Estimated by a model fitted to DFT

Crystal & Case & Method & Binding energy (positive if they attract) (W_Hf(-1) + Li_i(-1) → W_Hf–Li_i(-2)) [eV] \\
\hline
monoclinic HfO2 & W on Hf's site next to interstitial Li & surrogate HSE06 & 1.1 \\